# Neural-network predictions

With an ML model of the study of adsorption in HSE06 (starting from r2SCAN+rVV10's structures), we obtain for the (041) surface of Ca5Cu2Sb6 (space group Pbam) an adsorption energy of S by HSE06 of -1.12 eV.
Calculations on the (010) surface of K2SnNb3O9 (space group Pmm2) with ML-RPBE yield an adsorption energy of OH by RPBE of -0.58 eV.
With an ML model of the study of adsorption in HSE06 (starting from r2SCAN's structures), we obtain for a (1 1 0)-oriented surface of V16Se7 (space group I-43m) an adsorption energy of S by HSE06 of -3.16 eV.
With ML-RPBE, we obtain for the (100) surface of Cr2Si (space group Pnma) an adsorption energy of COOH by RPBE of -1.19 eV.
With ML-r2SCAN, we obtain for a (3 1 0)-oriented surface of PbLi4 (space group I4/m) an adsorption energy of H by r2SCAN of -0.51 eV.
Calculations on a (0001)-oriented surface of AgRh14CsBS2 (space group P3) with ML-r2SCAN yield an adsorption energy of OOH by r2SCAN of 3.52 eV.
Calculations on a (0 0 1)-oriented surface of PbIn2Hg2Au2Cu2Pt9 (space group Amm2) with ML-r2SCAN yield an adsorption energy of S by r2SCAN of -0.17 eV.
With ML-r2SCAN, we obtain for a (1 2 0)-oriented surface of GaAmY2BaO7 (space group P2_12_12_1) an adsorption energy of F by r2SCAN of -1.75 eV.
With ML-r2SCAN, we obtain for a (0 0 1)-oriented surface of InCu2Ca2 (space group C2/c) an adsorption energy of N by r2SCAN of -0.60 eV.
With ML-r2SCAN, we obtain for a (10-11)-oriented surface of SnNi5Nd (space group P6_3/mmc) an adsorption energy of OOH by r2SCAN of 2.08 eV.
Calculations on the (201) surface of LaPd6TiS8 (space group Pm-3) with ML-RPBE yield an adsorption energy of CO by RPBE of -0.94 eV.
With ML-RPBE, we obtain for the (001) surface of BiRuO4 (space group P2/c) an adsorption energy of H by RPBE of -0.93 eV.
Calculations on a (11-20)-oriented surface of Ga3Sr2Si4 (space group P-3m1) with ML-RPBE yield an adsorption energy of O by RPBE of -1.26 eV.
Calculations on a (1 1 0)-oriented surface of RhMo3 (space group Pm-3n) with ML-RPBE yield an adsorption energy of CO by RPBE of -1.83 eV.
Calculations on the (103) surface of Y3Ti4Si6B7 (space group Pmma) with ML-RPBE yield an adsorption energy of N by RPBE of -1.61 eV.
Calculations on the (10-1) surface of ScMoN2 (space group C2/m) with an ML model of the study of adsorption in HSE06+D4 (starting from r2SCAN's structures) yield an adsorption energy of H by HSE06+D4 of -0.12 eV.